Surrogate-model predictions

| Compound | Functional | Remark | Work of separation W_sep [J/m^2] |
|---|---|---|---|
| hexagonal Nb3S4 (11-20)/cubic LuPd (100) stack | ML-r2SCAN+rVV10 | - | 2.48 |
| face-centered cubic Pb (100)/orthorhombic CaSnO3 (010) stack | ML-r2SCAN+rVV10 | this method failed a lab check: work of separation | 0.89 |
| La (111)/rock salt-type LiF (110) | ML-r2SCAN+rVV10 | this method failed a lab check: a work of adhesion's change between two substrates | 0.69 |
| Cu (111)/ZrO2 (111) (baddeleyite type) | ML-r2SCAN+rVV10 | this method failed a lab check: a work of adhesion's change between two substrates | 0.99 |
| cubic ZrMo2 (110)/cubic Mg2Ge (110) stack | ML-r2SCAN+rVV10 | this method failed a lab check: work of separation | 2.78 |
| P6/mmm NdGa2(0001) on F-43m ScNiSb(110) | ML-r2SCAN+rVV10 | this method failed a lab check: work of separation | 2.16 |
| monoclinic AlNbO4 (110)/rhombohedral LaAlO3 (10-14) stack | ML-r2SCAN+rVV10 | - | 1.89 |
| NiAl(110) on Y2Si2O7(111) (thortveitite structure) | ML-r2SCAN+rVV10 | this method failed a lab check: a work of adhesion's change between two substrates | 0.93 |
| cubic V3Sb (100)/hexagonal MnAs (10-10) stack | ML-r2SCAN+rVV10 | - | 2.67 |
| B2 TbZn (110)/pyrite-type PdAs2 (100) stack | ML-r2SCAN+rVV10 | - | 2.54 |
| tetragonal Ba2CaWO6 (110)/tetragonal ZnGa2Te4 (001) stack | ML-r2SCAN+rVV10 | - | 1.14 |
| hexagonal MnBi (10-10)/cubic NbN (100) stack | ML-r2SCAN+rVV10 | - | 0.84 |